Within ML-r2SCAN with HSE06's shift, amorphous Zr₀.₆₄Al₀.₃₆O₁.₈₂ (remark: a learned potential made the glass; this method failed a lab check) is found to have a predicted Eg (Tauc) of 5.27 eV.
Within ML-r2SCAN+rVV10, Ni(100)/1L WS₂ is found to have an ideal work of separation (unrelaxed) of 1.52 J/m2.
Within ML-HSE06, interstitial Ba in Ba3AsF3 [P21/m] (remark: further charges may be stable) is found to have a (+/0) charge transition level above the VBM of 1.82 eV.
The Oᵢ defect in ordered inverse spinel zinc orthotitanate (under the most favorable growth conditions for the defect) was studied in ML-r2SCAN with HSE06 band edges (remark: further charges may be stable), where its defect formation energy at mid-gap equals 2.93 eV.
TiN(100)/1L MoSSe (S side down) was studied in ML-r2SCAN+rVV10, where its ideal work of separation (unrelaxed) equals 0.82 J/m2.
Within ML-HSE06, ErFe(CN)6 [P63/mmc] (remark: 4f levels left out) is found to have a predicted energy gap of 2.97 eV.
Within ML-r2SCAN, the Ge₃O₂ (11-26) surface [R-3c] is found to have a workfunction of 4.65 eV.
Within ML-r2SCAN with HSE06 band edges, the Al_O defect in lanthanum niobate (LaNbO₄) [C2/c] (remark: further charges may be stable) is found to have a (+/0) charge transition level above the VBM of 3.83 eV.
Within ML-r2SCAN+rVV10 with HSE06 band edges, the trigonal Sb₂Te(0001)/tetragonal Sr₄P₂O(001) contact (remark: this method failed a lab check) is found to have an electron injection barrier of 1.19 eV.
amorphous Si55Y45 oxide was studied in an ML model of a learned potential, where its volumetric mass density equals 3.66 g cm⁻³.
Within ML-RPBE, the Sc₂Pt₃Si₅ (010) surface [Cmc2₁] is found to have a RPBE ΔE_ads(*C) of 2.45 eV.
Within ML-PBEsol + SOC, Sc3Bi2Te [P-62m] is found to have an electron-phonon resistivity at 300 K of 33.7 uOhm cm.
Rb12Ag3O5 [P321] was studied in ML-r2SCAN, where its bulk modulus equals 15.4 GPa.
MgSr2P2Br2 [R3m] was studied in ML-r2SCAN+rVV10, where its isotopically pure average lattice thermal conductivity at 300 K (r2SCAN, BTE) equals 2.38 W/mK.
The (10-10) surface of La3CdFeS7 [P63] (from the bulk band edges) was studied in ML-r2SCAN, where its valence band maximum below the vacuum level equals 5.51 eV.
an amorphous Ca₀.₅Ta₀.₅O₁.₅N₀.₁₇/1L WSe₂ stack was studied in ML-r2SCAN with hybrid band edges (remark: a learned potential made the glass; this method failed a lab check), where its electron injection barrier equals 1.86 eV.
Within ML-r2SCAN, a single Fe ↔ Zr site swap in Zr₂Ti₃Nb₃Fe₈Co₈ [Fddd] (charge: 0) is found to have a close anti-site pair energy of 1.26 eV.
the NbB₂/GaAs(100) interface was studied in ML-r2SCAN, where its interfacial energy equals 1.38 J/m2.
The neutral V_Gd defect in Gd₅Pt₂Sb [I4/mcm] (gadolinium-rich environment) was studied in ML-r2SCAN, where its ΔEf equals 1.59 eV.
The Cl_O defect in Cu₂WO₄ [P-1] was studied in ML-r2SCAN with HSE06 band edges (remark: further charges may be stable), where its (+/0) charge transition level above the VBM equals 1.18 eV.
Ga(010)/B-terminated aluminium diboride-type TiB₂(0001) was studied in ML-r2SCAN+rVV10 (remark: this method failed a lab check), where its work of separation W_sep equals 2.97 J/m2.
Within ML-HSE06 + SOC, Si0.25Ge0.75/Si0.9375Sn0.0625 on Si(001) (remark: this method failed a lab check) is found to have a ΔEv (Si₀.₂₅Ge₀.₇₅ relative to Si₀.₉₃₇₅Sn₀.₀₆₂₅) of 0.53 eV.
Within ML-r2SCAN with hybrid band edges, an amorphous Sr₀.₉Hf₀.₁O₁.₁/1L WSe₂ stack (remark: a learned potential made the glass; this method failed a lab check) is found to have an electron injection barrier of 2.59 eV.
RbTaAs2 [C2/c] was studied in ML-r2SCAN, where its modulus of rigidity (G) equals 8.3 GPa.